Surrogate-model predictions

## cubic vanadium nitride (100)/hexagonal close-packed lutetium(0001) stack
surrogate r2SCAN+rVV10 results
work per unit area to separate the interface into two free surfaces: 3.15 J/m²

## orthorhombic Pd$_{3}$Te$_{2}$(010)/rhombohedral Zr$_{3}$O(10$\bar{1}$1) stack
surrogate r2SCAN+rVV10 results
work per unit area to separate the interface into two free surfaces: 3.38 J/m²

## P6422 TaSi2(10-10) on Pnnm NiSb2(010)
surrogate r2SCAN+rVV10 results
work per unit area to separate the interface into two free surfaces: 1.97 J/m²

## Fm-3m Co2FeGa(100) on Fm-3m Co2MnSi(110)
surrogate r2SCAN+rVV10 results
work per unit area to separate the interface into two free surfaces: 4.36 J/m²

## tetragonal ditantalum silicide (101)/cubic silicon(100) stack
surrogate r2SCAN+rVV10 results
remark: this method failed a lab check: work of separation
work per unit area to separate the interface into two free surfaces: 3.44 J/m²

## cubic trivanadium silicide (100)/orthorhombic nickel monosilicide (001) stack
surrogate r2SCAN+rVV10 results
work per unit area to separate the interface into two free surfaces: 3.61 J/m²

## cubic cadmium sulfide (110)/tetragonal lanthanum oxytelluride (103) stack
surrogate r2SCAN+rVV10 results
work per unit area to separate the interface into two free surfaces: 0.69 J/m²

## Pnma Ni2Si(100) on Fm-3m Pd(111)
surrogate r2SCAN+rVV10 results
work per unit area to separate the interface into two free surfaces: 4.21 J/m²

## orthorhombic platinum tetrafluoride (100)/cubic germanium(100) stack
surrogate r2SCAN+rVV10 results
work per unit area to separate the interface into two free surfaces: 2.29 J/m²

## hexagonal Al$_{5}$C$_{3}$N(0001)/orthorhombic BaPdS$_{2}$(110) stack
surrogate r2SCAN+rVV10 results
work per unit area to separate the interface into two free surfaces: 0.66 J/m²

## cubic LaMg(110)/face-centered cubic aluminum(111) stack
surrogate r2SCAN+rVV10 results
work per unit area to separate the interface into two free surfaces: 2.06 J/m²

## C11b TaNi$_{2}$(001)/body-centered cubic tungsten(100) stack
surrogate r2SCAN+rVV10 results
work per unit area to separate the interface into two free surfaces: 6.09 J/m²